compound, theory, remark, valence offset (film less substrate) [eV]
P4/nmm PrOBr(001) on an I-4 Cu2ZnSnS4(100) substrate, ML-r²SCAN+rVV10 with HSE06 band edges, 4f levels left out, -1.00